Rough figures, taken from calculations and perturbed at random

With approximate HSE06, we obtain for the V_Si defect in the first coordination shell of N substituting for C in 4H-SiC (remark: N_C–v_Si can rearrange into a lower defect; v_Si(-4) may not be converged; v_Si can rearrange into a lower defect) a binding energy of the complex formed via N_C(+1) + v_Si(-4) → N_C–v_Si(-3) of 3.51 eV.
Calculations on C on N's site next to Mg on Al's site in wurtzite AlN with approximate HSE06 yield a complex binding energy, C_N(0) + Mg_Al(-1) → C_N–Mg_Al(-1) of 0.13 eV.
Calculations on O on C's site next to a vacancy of C in C (Fd-3m) with approximate HSE06 yield a transition level above valence band (0/-1) of 2.83 eV.
Calculations on Y occupying one Hf site and the O vacancy side by side in monoclinic HfO2 with approximate HSE06 yield a -1/-2 level, VBM-referenced of 5.52 eV.
Calculations on the interstitial C atom with charge +2 in ZnO (P63mc) (wurtzite) with approximate HSE06 yield a kinetic barrier to long-range diffusion (within the (0 0 1) plane) of 1.27 eV.
Calculations on the Sn interstitial in charge state +2 in SiO2 (P3221) (α-quartz) with approximate r2SCAN (remark: The lowest form's or the saddle's largest moves, in the smaller cell and then in HSE06, add up to over 0.8 Å, so HSE06's value is less sure) yield a kinetic barrier to long-range diffusion (along [0 0 1]) of 0.35 eV.
Calculations on substitutional magnesium on the zirconium sublattice beside a hafnium atom occupying a zirconium site in monoclinic ZrO2 with approximate HSE06 yield a transition level above valence band (0/-2) of 1.39 eV.
With approximate HSE06, we obtain for a vacant O site in the first coordination shell of the Si_La substitutional defect in hexagonal La2O3 (P-3m1) a binding energy of the complex formed via Si_La(-1) + v_O(0) → Si_La–v_O(-1) of 0.66 eV.
Calculations on the O_N-H_i pair in BN (F-43m) with approximate HSE06 yield a charge-conserving binding energy for O_N(+1) + H_i(-1) → O_N–H_i(0) of 2.18 eV.
Calculations on the 1NN complex of P on the Ge sublattice with the C-on-Si substitution in SiGe, ordered as zinc blende (the real alloy is random) with approximate HSE06 (remark: C_Si–P_Ge(+1) can rearrange into a lower defect; C_Si–P_Ge(0) can rearrange into a lower defect) yield a +1/0 level relative to the VBM of 1.08 eV.
Calculations on a single Cl atom replacing O paired with one Ga atom in place of a host Al atom at nearest-neighbour distance in α-Al2O3 (R-3c) with approximate HSE06 yield a binding energy (positive if they attract) (Cl_O(+1) + Ga_Al(+1) → Cl_O–Ga_Al(+2)) of 0.08 eV.
Calculations on F on O's site next to a vacancy of Zr in HfZrO4 (Pc) (an ordered alloy) with approximate HSE06 (remark: F_O–v_Zr(+1) can rearrange into a lower defect; the host may rearrange around F_O–v_Zr(+1); the host may rearrange around F_O–v_Zr(0); F_O–v_Zr can rearrange into a lower defect) yield an energy of the +1/0 transition above the valence band top of 1.31 eV.